Estimates, from a fitted model

For each compound: ML-estimated E_g [electron volts]; ML-estimated Debye temperature [K]; ML-estimated volume per atom [Å³]; ML-estimated bulk modulus B [GPa]
As4K4PSi2Y: 1.40, 230, 27.8, 29
Ag2GeO6Te: 2.21, 290, 12.98, 90
CoP4: 0.25, 630, 14.61, 140
ClLiO4SbY (P4/mmm, #123): 3.97, 380, 14.68, 70
LiZnP0.42V0.58Se4: 1.45, 200, 23.5, 30
SrTiAg2S4: 1.56, 210, 22.0, 46
ErAgTe2 (I41md): 1.24, 180, 28.8, 47
CaTe0.92Se0.08 (Fm-3m, #225): 3.62, 250, 31.6, 42
HfTl2Pb0.92Sn0.08Se4: 0.99, 150, 27.9, 36
H2O3Sn: 4.49, 500, 9.07, 90
Ag3KS2: 1.29, 190, 22.2, 41
F4O5Si2Sr3: 7.39, 420, 13.98, 77
Nb0.9V0.1CuO3: 1.77, 340, 12.87, 68
Cs3Nb2PSe11 (Cc, #9): 1.49, 140, 31.5, 16
CuS3SrYb: 2.06, 270, 21.2, 61
Ba2O2S3Sb2: 2.40, 210, 24.5, 34